Rough figures, taken from calculations and perturbed at random.

Q: What is the approximate r2SCAN meta-GGA GB segregation free energy for Sc in the Ag matrix (T = 550 K)? A: about -0.27 eV.
Method: approximate r2SCAN meta-GGA; property: GB segregation free energy; structure: Fe in the W matrix (T = 600 K); value: about -1.1 eV.
Estimated GB segregation free energy for Fe in the Ni matrix (T = 600 K) (approximate r2SCAN meta-GGA): -0.2 eV.
For the GB segregation free energy for F in Co at 700 K, the approximate r2SCAN meta-GGA value is -1.97 eV.
[approximate r2SCAN meta-GGA] The GB segregation free energy for Zr in the Ta matrix (T = 700 K) is about -0.6 eV.
Approximate r2SCAN meta-GGA predicts the GB segregation free energy for Na solute in hcp Co at 600 K to be about -0.6 eV.
For Y in Pd at 750 K, approximate r2SCAN meta-GGA gives the GB segregation free energy as -0.73 eV.
Going by approximate r2SCAN meta-GGA, the GB segregation free energy for Ti in the Al matrix (T = 600 K) should be -0.10 eV.
For reference, the approximate r2SCAN meta-GGA GB segregation free energy for Mn in the Al matrix (T = 900 K) is about -0.07 eV.
According to approximate r2SCAN meta-GGA, the GB segregation free energy for Ba in the Mo matrix (T = 650 K) equals about -2.29 eV.
We consider As in Mo at 700 K, for which the approximate r2SCAN meta-GGA GB segregation free energy is -1.14 eV.
For Zr in Ti at 550 K, approximate r2SCAN meta-GGA gives the GB segregation free energy as about -0.26 eV.
